Output of a DFT surrogate for real and hypothetical materials (not first-principles results)

ML-DD-RSH-CAM run on NdScO3 (neodymium scandium oxide) in P63cm, No. 185, oxygen monovacancy (remark: further charges may be stable; 4f levels left out) finished: donor level (+/0) above E_v = 5.16 eV
ML-DFT-HSE06 run on NaLaIn4O8 in C222, No. 21, lanthanum antisite on the indium site (remark: further charges may be stable) finished: donor level (+/0) above E_v = 0.56 eV
ML-DD-RSH-CAM run on RbKO in I4/mmm, No. 139, calcium-for-potassium substitution (remark: further charges may be stable) finished: donor level (+/0) above E_v = 4.76 eV
ML-r2SCAN with HSE06 band edges run on LiBeN in P21/c, Al on Be's site (remark: further charges may be stable) finished: donor level (+/0) above E_v = 2.94 eV
ML-DFT-HSE06 run on Zr2MoO4(PO4)2 (zirconium molybdenum phosphate) in Pbcn, No. 60, molybdenum antisite on the zirconium site (remark: further charges may be stable) finished: donor level (+/0) above E_v = 2.92 eV
ML-DD-RSH-CAM run on Mg2HgZnS4 in I-42m, No. 121, thulium-for-mercury substitution (remark: further charges may be stable; 4f levels left out) finished: donor level (+/0) above E_v = 3.43 eV
ML-DFT-HSE06 run on Mg3Al8Si3P14 in Pm, S on P's site (remark: further charges may be stable) finished: donor level (+/0) above E_v = 2.15 eV
ML-DD-RSH-CAM run on Ra2SiO4 in Pnma, No. 62, oxygen interstitial (remark: further charges may be stable) finished: donor level (+/0) above E_v = 2.01 eV
ML-r2SCAN+rVV10 with HSE06 band edges run on MgZn2Se3 in Cc, No. 9, zinc antisite on the selenium site (remark: further charges may be stable) finished: donor level (+/0) above E_v = 1.67 eV
ML-r2SCAN with HSE06 band edges run on AgAuO2 in P21/c, No. 14, yttrium-for-silver substitution (remark: further charges may be stable) finished: donor level (+/0) above E_v = 1.56 eV
ML-r2SCAN+rVV10 with HSE06 band edges run on SrMg2Bi2 in P-3m1, Co on Bi's site (remark: further charges may be stable) finished: donor level (+/0) above E_v = 0.01 eV
ML-DD-RSH-CAM run on ZrSnS3 in Pnma, No. 62, tin antisite on the sulfur site (remark: further charges may be stable) finished: donor level (+/0) above E_v = 1.08 eV
ML-DFT-HSE06 run on Ba3ZnPtO6 in R-3c, No. 167, nitrogen-for-oxygen substitution (remark: further charges may be stable) finished: donor level (+/0) above E_v = 0.76 eV
ML-DFT-HSE06 run on CaBi2RhO6 in P21/c, interstitial H (remark: further charges may be stable) finished: donor level (+/0) above E_v = 1.11 eV
ML-DFT-HSE06 run on GaAlN2 in Pmc21, Si on Ga's site (remark: further charges may be stable) finished: donor level (+/0) above E_v = 4.36 eV
ML-DFT-HSE06 run on Ca5ZnO6 in C2/m, No. 12, nickel-for-zinc substitution (remark: further charges may be stable) finished: donor level (+/0) above E_v = 0.85 eV